{"formula": "amorphous SiO2/HfO2 interface modified by an oxide layer of 75 at.% Ac and 25 at.% In on a cation basis", "xc": "ML-r²SCAN", "remark": "a learned potential made the glass; this method failed a lab check; the HfO2 is largely crystalline", "V_th shift [V]": -0.55}
{"formula": "NaAlTe2", "sg": "C2/c", "case": "neutral Na vacancy, Na-rich", "xc": "ML-r2SCAN+rVV10", "E_f [eV]": 2.7}
{"formula": "hexagonal WN(10-10)/orthorhombic LaRh(010) interface", "xc": "ML-r2SCAN+rVV10", "remark": "this method failed a lab check", "work of separation [J/m²]": 2.1}
{"formula": "amorphous Fe-P-Nb-Zr (22 at.% P, 20 at.% Nb and 7 at.% Zr, balance Fe)", "xc": "ML-r²SCAN", "remark": "a learned potential made the glass", "mass per unit volume [g cm⁻³]": 7.2}
{"formula": "Ru7Mg2", "sg": "Cmcm", "case": "(112) face", "xc": "ML-r²SCAN", "specific surface energy [J/m²]": 2.1}
{"formula": "amorphous zirconium niobium yttrium oxide (Nb/(Zr+Nb+Y) = 0.24, Y/(Zr+Nb+Y) = 0.11)", "xc": "ML-r²SCAN", "remark": "a learned potential made the glass", "static dielectric constant": 24}
{"formula": "interface of Ba0.5Ca0.5Hf0.25Sn0.75O3 with SrZrxHf1−xO3 (x = 0.5) grown on SrZr0.75Ti0.25O3(001)", "xc": "an ML model of a dielectric-dependent hybrid + spin-orbit coupling", "remark": "this method failed a lab check", "CBO (SrZr0.5Hf0.5O3 relative to Ba0.5Ca0.5Hf0.25Sn0.75O3) [eV]": 1.3}
{"formula": "La16SiSn3Ir7", "sg": "Pm", "xc": "ML-PBEsol + spin-orbit coupling", "ρ(300 K) [μΩ·cm]": 282}
{"formula": "La3GaO6", "sg": "Cmc21", "case": "substitutional Ba impurity at the La site (Ba_La), in the growth regime where the defect forms most readily", "xc": "ML-r2SCAN with HSE06 band edges", "remark": "further charges may be stable", "defect formation energy at mid-gap [eV]": 0.2}
{"formula": "amorphous Sr-Se-Ga (31 at.% Se and 24 at.% Ga, balance Sr)", "xc": "ML-r2SCAN+rVV10", "remark": "a learned potential made the glass", "mass per unit volume [g cm⁻³]": 4.4}
{"formula": "SnRh2Te3", "sg": "Pc", "xc": "ML-GGA-PBEsol", "formation energy per atom [eV per atom]": -0.5}
{"formula": "V5Rh4Si4", "sg": "I4/m", "case": "V/Rh site exchange, charge: 0", "xc": "ML-r²SCAN", "E_f (close antisite pair) [eV]": 0.6}
{"formula": "amorphous Si57B18Ba17La8 oxide", "xc": "ML-r2SCAN+rVV10", "remark": "a learned potential made the glass", "E_form [eV per atom]": -3.1}
{"formula": "amorphous Se-Te-Sb-Mg (25 at.% Te, 22 at.% Sb and 12 at.% Mg, balance Se)", "xc": "ML-r2SCAN+rVV10", "remark": "a learned potential made the glass", "mass per unit volume [g cm⁻³]": 5.1}
{"formula": "interface of PbTixGe1−xO3 (x = 0.25) with NaSbO3 grown on Sr0.5Ca0.5GeO3(001)", "xc": "an ML model of a dielectric-dependent hybrid + spin-orbit coupling", "remark": "this method failed a lab check", "VBO (PbTi0.25Ge0.75O3 relative to NaSbO3) [eV]": 2.0}
{"formula": "HfCu2Au", "sg": "Fm-3m", "xc": "ML-r²SCAN", "estimated E_gap [eV]": 0.0}